Approximate values: calculated results with some random noise added.

For a tin–oxygen divacancy (VSn–VO) in cassiterite (stannic oxide) (remark: v_O–v_Sn can rearrange into a lower defect; v_Sn(0) can rearrange into a lower defect; the host may rearrange around v_Sn(0); v_Sn can rearrange into a lower defect), the E$_b$ (energy cost of separating the pair) for neutral pair from neutral constituents expected from approximate HSE is 4.24 eV.
In approximate HSE, the transition level ε(+/0) measured from the VBM associated with the Y–Si complex (YAl–SiAl) in 2H-aluminum nitride is 5.63 eV.
Within the approximate r²SCAN approximation, the migration barrier within the (0 0 1) plane for vacancy-assisted diffusion of substitutional W on Ti sites in hcp titanium takes the value 0.3 eV.
Within approximate HSE, the metastable transition level ε(2+/+) measured down from the CBM for S on O's site in beta-Ga2O3 (C2/m) comes to 1.93 eV.
In approximate r2SCAN+rVV10 with HSE06 band edges, the valence band lineup (WSi$_2$N$_4$ measured from MoTe$_2$) associated with a vertical molybdenum ditelluride/WSi$_2$N$_4$ heterostructure of monolayers (remark: this method failed a lab check: barrier for holes) is -1.2 eV.
Q: What is the approximate r²SCAN energy to move the impurity from the main interface site to the In site in the fourth atomic layer of In$_{0.5}$Ga$_{0.5}$P for cadmium incorporated on aluminum, gallium or indium sites at the interface between In$_{0.5}$Al$_{0.5}$P and the In$_{0.5}$Ga$_{0.5}$P(001) substrate (sheet concentration of 1.55×10¹⁴ atoms/cm²)? A: 0.1 eV.
